Estimated by a model fitted to DFT

P63/mmc Cr2AlC(0001) on P63/mmc Pt2B(0001); ML-r²SCAN+rVV10; work of separation 5.28 J/m²
cubic BaSnO3(100)/kesterite Cu2ZnGeTe4(001); ML-r²SCAN+rVV10; work of separation 1.61 J/m²
cubic ZrMo2(111)/MAX-phase Ti2AlN(0001); ML-r²SCAN+rVV10; work of separation 5.14 J/m²
hexagonal K3Sb(0001)/hexagonal AlN(0001)A; ML-r²SCAN+rVV10; work of separation 1.1 J/m²
orthorhombic Cu3Sn(001)/orthorhombic Sr2PdO3(001); ML-r²SCAN+rVV10 (remark: this method failed a lab check: work of separation); work of separation 0.7 J/m²
TiAl(101)/MgF2(101) interface; ML-r²SCAN+rVV10 (remark: this method failed a lab check: a work of adhesion's change between two substrates); work of separation 0.64 J/m²
hexagonal VB2(10-12)/tetragonal Ba2ZrO4(001); ML-r²SCAN+rVV10 (remark: this method failed a lab check: work of separation); work of separation 1.35 J/m²
La(111)/B-terminated TiB2(0001) interface; ML-r²SCAN+rVV10 (remark: this method has passed no lab check, and failed one on pairs that react); work of separation 4.52 J/m²
orthorhombic FeAl3Si2(001)/monoclinic CuAl(001); ML-r²SCAN+rVV10; work of separation 3.04 J/m²
cubic Mo3Si(100)/body-centered tetragonal In(001); ML-r²SCAN+rVV10; work of separation 2.66 J/m²
cubic C(111)/hexagonal LaBr3(10-10); ML-r²SCAN+rVV10; work of separation 0.4 J/m²
hexagonal LaCu2(10-11)/FeB-type ZrGe(001); ML-r²SCAN+rVV10; work of separation 2.07 J/m²
orthorhombic Nb5B6(010)/cubic CdS(110); ML-r²SCAN+rVV10 (remark: this method failed a lab check: work of separation); work of separation 2.15 J/m²
F-43m NiMnSb(111) on P-3m1 Pd3P2S8(0001); ML-r²SCAN+rVV10 (remark: this method failed a lab check: work of separation); work of separation 1.88 J/m²
P6/mmm NbAu2(10-10) on I4/mmm TiH2(101); ML-r²SCAN+rVV10; work of separation 3.51 J/m²
cubic YPt3(111)/tetragonal Ba2ZrO4(001); ML-r²SCAN+rVV10 (remark: this method failed a lab check: work of separation); work of separation 1.12 J/m²
Ca(111) on MgGa2O4(001) (spinel structure); ML-r²SCAN+rVV10 (remark: this method failed a lab check: a work of adhesion's change between two substrates); work of separation 1.48 J/m²
trigonal MgAl2C2(0001)/tetragonal Na2HgO2(001); ML-r²SCAN+rVV10; work of separation 0.62 J/m²
bcc Nb(110)/cubic LiBr(110); ML-r²SCAN+rVV10 (remark: this method failed a lab check: work of separation); work of separation 0.76 J/m²
hexagonal YCu5(0001)/rhombohedral BiI3(0001); ML-r²SCAN+rVV10 (remark: this method failed a lab check: work of separation); work of separation 0.88 J/m²
Cmcm ZrGe2(010) on Fdd2 Ag2O3(010); ML-r²SCAN+rVV10 (remark: this method failed a lab check: work of separation); work of separation 8.72 J/m²
L21 Co2MnAl(111)/hexagonal Sc5Si3(0001); ML-r²SCAN+rVV10; work of separation 3.71 J/m²
orthorhombic TiSi(210)/hexagonal TiSe(10-10); ML-r²SCAN+rVV10; work of separation 1.37 J/m²
tetragonal Ba2Nb5O9(001)/tetragonal Ba2ZrO4(001); ML-r²SCAN+rVV10 (remark: this method failed a lab check: work of separation); work of separation 2.54 J/m²